Surrogate-model predictions for materials that may not exist:

With ML-r2SCAN meta-GGA, we obtain for ZrFeIrIn in Pnma a plasma frequency of 2.34 eV.

Calculations on Ge$_{37}$Sb$_{13}$Se$_{50}$ glass with ML-r2SCAN+rVV10 (remark: a learned potential made the glass) yield a Young's modulus of 26.9 GPa.

With ML-r2SCAN meta-GGA, we obtain for the PdNi$_{2}$Ge$_{3}$ (010) surface in Pnma a work function of 4.68 eV.

Calculations on TaC$_{2}$O$_{6}$ in Imma with ML-r2SCAN+rVV10 yield a formation energy of -1.95 eV per atom.

With an ML model of a dielectric-dependent hybrid+SOC, we obtain for the Sr$_{0.5}$Pb$_{0.5}$Zr$_{0.5}$Hf$_{0.5}$O$_{3}$–KNb$_{0.5}$Sb$_{0.5}$O$_{3}$ heterointerface grown on SrTiO$_{3}$(001) (remark: this method failed a lab check) an electron barrier from the first layer into the second of -0.56 eV.

Calculations on Nb5Pd4P4 in I4/m with ML-r2SCAN meta-GGA yield a phonon-limited resistivity at 300 K of 73 μΩ cm.

Calculations on C12H8CoN4 in C2/c with ML-r2SCAN+rVV10 yield a predicted band gap of 1.54 eV.

With ML-r2SCAN meta-GGA, we obtain for the (111) surface of CePd2Sn4 in Cmcm a work function of 3.97 eV.

With ML-HSE06 hybrid DFT, we obtain for C$_{8}$H$_{10}$N$_{2}$O$_{7}$S in P$\bar{1}$ a predicted band gap of 4.02 eV.

With ML-r2SCAN+rVV10 with HSE06 band edges, we obtain for orthorhombic K$_{2}$PtS$_{2}$(001) on a trigonal SiO$_{2}$(10$\bar{1}$0) substrate a valence offset (film less substrate) of 4.60 eV.

Calculations on the In$_{0.75}$Al$_{0.25}$As–GaAs heterointerface grown on CdSe$_{0.6875}$Te$_{0.3125}$(001) with ML-HSE06+SOC (remark: this method failed a lab check) yield a hole barrier from the first layer into the second of -0.36 eV.

With ML-r2SCAN meta-GGA, we obtain for the Rb$_{2}$Au$_{3}$ (100) surface in Cmcm an adsorption energy of Cl by r2SCAN of -2.05 eV.